# Neural-network predictions

a-SiO2/a-HfO2 interface with B–Pm oxide interlayer (cation ratio 75:25) / ML-r²SCAN (remark: a learned potential made the glass; this method failed a lab check; the HfO2 is largely crystalline) / shift in threshold voltage -0.29 V
triclinic Br10 Pr6 Ru1 (space group P-1, No. 2) / ML-r²SCAN+rVV10, without spin-orbit coupling, averaged at 300 K / direction-averaged hole mass 2.8 mₑ
Rh(111)/ScN(001) (rock salt type) stack / ML-r²SCAN+rVV10 with HSE06 band edges / electron Schottky barrier 0.1 eV
YMgSi2 (space group I4mm) / ML-r²SCAN (remark: without LO-TO splitting) / top zone-centre optical mode 415 cm-1
SrBi2S4 (space group P1) / ML-HSE06 / predicted E_gap 1.8 eV
La(001)/Y2O3(110) (bixbyite type) stack / ML-r²SCAN+rVV10 with HSE06 band edges / electron Schottky barrier 1.1 eV
LaTa/a-ZrO2 interface / ML-r²SCAN (remark: a learned potential made the glass; this method failed a lab check) / effective gate work function φ_m,eff 3.6 eV
triclinic Bi1 O5 Pt1 V1 (space group P-1, No. 2) / ML-r²SCAN+U, with HSE06's ε∞ / static ε_r 15
orthorhombic Ce3 Hf1 O20 Pb3 Ra6 (space group Cmc21, No. 36) / ML-r²SCAN / m_h 2.0 mₑ
hexagonal Al3 Ge2 Lu3 Zn1 (space group P-62m, No. 189) / ML-r²SCAN / predicted E_gap 0.0 eV
amorphous Si73Ni16Sc11 oxide / ML-r²SCAN with HSE06's shift (remark: a learned potential made the glass; this method failed a lab check) / predicted Tauc gap energy E_T 5.7 eV
orthorhombic Cr3 Mg1 Pd4 (space group Fmmm, No. 69) / ML-r²SCAN / predicted E_gap 0.0 eV
monoclinic H4 K1 Rb2 Tl1 (space group P2/m, No. 10) / ML-r²SCAN / electron band mass 0.5 mₑ
hexagonal Ga3 Sc2 Zn6 (space group P-62m, No. 189) / ML-r²SCAN / predicted E_gap 0.0 eV
Rb3YMn2O8 (space group P-3m1) / ML-r²SCAN+U / electron band mass 3 mₑ
trigonal Ga3 Si2 (space group P-3m1, No. 164), neutral Si vacancy, Si-rich growth conditions / ML-r²SCAN / E_form 0.9 eV
melt-quenched amorphous Si-Ge-Se (24 at.% Ge and 17 at.% Se, balance Si) / ML-r²SCAN+rVV10 (remark: a learned potential made the glass) / formation energy per atom (E_form) 0.1 eV atom⁻¹
orthorhombic Ce1 N3 Ta1 (space group Pnma, No. 62), (100) surface plane / ML-r²SCAN / γ_surf 1.4 J m⁻²
amorphous Si65Ca17Na12Pb6 oxide / ML-r²SCAN+rVV10 (remark: a learned potential made the glass) / mass density 2.9 g/cc
LiNbSiO5 (space group C2/c), (20-1) surface / ML-r²SCAN+rVV10 / ionisation energy 7.2 eV
BaF2(110)/TiS3(10-1) interface / ML-r²SCAN+rVV10 with HSE06 band edges / ΔE_v (BaF2 relative to TiS3) -3.4 eV
amorphous Na32B30Si28Fe10 oxide / ML-r²SCAN+rVV10 (remark: a learned potential made the glass) / mass density 2.5 g/cc
orthorhombic Al2 O5 Si1 (space group Pmmn, No. 59) / ML-r²SCAN / r2SCAN high-frequency relative permittivity 2.8
Ba3AgBiO6 (space group R-3c) / ML-DD-RSH-CAM with spin-orbit coupling / predicted E_gap 3.9 eV